Predictions of a model fitted to DFT for materials that may not exist (not first-principles results).

According to an ML model of a dielectric-dependent hybrid + SOC, the LaSc<sub>0.75</sub>Al<sub>0.25</sub>O<sub>3</sub>–Ag<sub>0.5</sub>K<sub>0.5</sub>NbO<sub>3</sub> heterointerface, coherently strained to (001)-oriented SrZr<sub>0.75</sub>Sn<sub>0.25</sub>O<sub>3</sub> (remark: this method failed a lab check) has a conduction band step from LaAl<sub>0.25</sub>Sc<sub>0.75</sub>O<sub>3</sub> to K<sub>0.5</sub>Ag<sub>0.5</sub>NbO<sub>3</sub> of -3.10 eV.

According to ML-r2SCAN+rVV10, glassy La<sub>0.83</sub>Zr<sub>0.1</sub>Al<sub>0.07</sub>O<sub>1.226</sub>N<sub>0.216</sub> (remark: a learned potential made the glass) has an energy of formation from the elements of -3.29 eV atom⁻¹.

According to ML-r2SCAN+rVV10, tetragonal ordered In<sub>0.75</sub>Al<sub>0.25</sub>Sb (I-42m) (remark: without LO-TO splitting) has a top zone-centre optical mode of 305 cm^-1.

At the ML-r2SCAN+rVV10 level, glassy 80.2SiO<sub>2</sub>·14.4Al<sub>2</sub>O<sub>3</sub>·5.4P<sub>2</sub>O<sub>5</sub> (remark: a learned potential made the glass) shows an energy of formation from the elements of -2.94 eV atom⁻¹.

At the ML-r2SCAN level, Ag4Ni2Mg5 (Im-3) shows a B<sub>0</sub> of 79 GPa.

At the ML-r2SCAN level, tetragonal KTeOF<sub>3</sub> (P4<sub>2</sub>/n) shows a CBM effective mass of 1.80 m_e.

According to ML-HSE06, the (100) facet of cubic LiCaRhH<sub>6</sub> (F-43m) (from the bulk band edges) has an ionization potential of 6.81 eV.

According to ML-r2SCAN, tetragonal ordered Hg<sub>0.2</sub>Cd<sub>0.8</sub>Se (I-4) (remark: without LO-TO splitting) has a top zone-centre optical mode of 189 cm^-1.

According to ML-r2SCAN with HSE06 band edges, a N atom occupying an O lattice site in monoclinic Y<sub>2</sub>O<sub>2</sub>(O<sub>2</sub>) (C2/m) (remark: further charges may be stable) has a (-/0) CTL above the VBM of 2.76 eV.

According to ML-r2SCAN, the (101) facet of tetragonal YbMn<sub>2</sub>B<sub>2</sub>C (I4/mmm) has a surface energy of 2.16 J m⁻².

At the ML-r2SCAN level, tetragonal SrSi<sub>4</sub>O<sub>9</sub> (I-4m2) shows an α<sub>V</sub>/3 at 300 K of 3.1 ppm/K.

According to ML-r2SCAN+rVV10, glassy 73.4SnO<sub>2</sub>·22.2Al<sub>2</sub>O<sub>3</sub>·4.4In<sub>2</sub>O<sub>3</sub> (remark: a learned potential made the glass) has an energy of formation from the elements of -2.20 eV atom⁻¹.

According to ML-r2SCAN, triclinic CuWO<sub>4</sub> (P-1) has a B<sub>0</sub> of 112 GPa.

According to ML-r2SCAN+rVV10, the (101) facet of tetragonal ScTiSn (P4/nmm) has a workfunction of 3.82 eV.

At the ML-r2SCAN+U level, rhombohedral Ca<sub>2</sub>Y<sub>2</sub>Mn<sub>2</sub>CoTeO<sub>13</sub> (R3) shows an effective mass of a hole (m*<sub>h</sub>) of 4.9 m_e.

At the ML-r2SCAN+rVV10 level, glassy 44.4TiO<sub>2</sub>·44.4HfO<sub>2</sub>·7.2Nb<sub>2</sub>O<sub>5</sub>·3.9P<sub>2</sub>O<sub>5</sub> (remark: a learned potential made the glass) shows a Young's modulus E of 115 GPa.

According to ML-r2SCAN, glassy Sc<sub>0.61</sub>Al<sub>0.39</sub>O<sub>0.782</sub>N<sub>0.479</sub> (remark: a learned potential made the glass) has a predicted electronic gap counting tail states of 2.86 eV.

At the ML-r2SCAN, quasi-harmonic to first order level, monoclinic MoB<sub>2</sub>O<sub>6</sub> (P2) shows a r²SCAN orientation-averaged coefficient of linear thermal expansion at 300 K of 13.1 ppm/K.

At the ML model of a learned potential level, glassy Al<sub>0.41</sub>Si<sub>0.36</sub>Sc<sub>0.23</sub>O<sub>1.16</sub>N<sub>0.347</sub> shows a volumetric mass density of 3.00 g/cc.

According to ML-HSE06 + SOC, the InAs–Al<sub>0.125</sub>In<sub>0.875</sub>P heterointerface, coherently strained to (110)-oriented GaSb (remark: this method failed a lab check) has a valence band step from In<sub>0.875</sub>Al<sub>0.125</sub>P to InAs of 0.28 eV.

According to ML-r2SCAN+rVV10 with HSE06 band edges, 1L PtS<sub>2</sub> on a Ti<sub>3</sub>C<sub>2</sub>Cl<sub>2</sub> electrode (remark: this method failed a lab check) has a Φ<sub>Bn</sub> of 0.45 eV.

At the ML-r2SCAN level, triclinic Gd<sub>4</sub>Al<sub>4</sub>Se<sub>3</sub>O<sub>9</sub> (P-1) shows an α<sub>V</sub>/3 at 300 K of 8.2 ppm/K.

According to ML-r2SCAN, the (001) surface of NiBi3 (Pmmm) has a workfunction of 3.95 eV.

At the ML-r2SCAN level, monoclinic Rb<sub>2</sub>Se<sub>3</sub>O<sub>10</sub> (C2/c) (remark: without LO-TO splitting) shows a top zone-centre optical mode of 981 cm^-1.

According to ML-r2SCAN, an amorphous SiO<sub>2</sub>/HfO<sub>2</sub> stack with an oxide layer whose cations are 50% indium and 50% radium (remark: a learned potential made the glass; this method failed a lab check; the HfO2 is largely crystalline) has a V<sub>th</sub> shift of -0.832 V.

At the ML-r2SCAN+rVV10 level, the (111) surface of C3H5N5 (P21/c) shows an ionization potential of 6.36 eV.

According to ML-r2SCAN, monoclinic ZnAl<sub>2</sub>Se<sub>2</sub>S<sub>2</sub> (C2) has a static dielectric constant of 7.9.

At the ML-r2SCAN level, tetragonal HfZrGa<sub>2</sub>Sn<sub>4</sub> (P4mm) shows a B<sub>0</sub> of 88 GPa.

At the ML-HSEsol level, Hg11Cd4BeTe16 (I-42m) shows an E<sub>form</sub> of -0.30 eV atom⁻¹.

According to ML-HSE06 + SOC, Al0.4375Ga0.5625P0.8125Sb0.1875/GaAs on GaAs(001) (remark: this method failed a lab check) has a conduction band step from Al<sub>0.4375</sub>Ga<sub>0.5625</sub>P<sub>0.8125</sub>Sb<sub>0.1875</sub> to GaAs of -0.05 eV.

According to an ML model of a learned potential, amorphous N63Sr37 oxynitride with 23% N has a volumetric mass density of 3.84 g/cc.

According to ML-r2SCAN, ScNb2VWC5 (Cmm2) has a predicted energy band gap of 0.00 eV.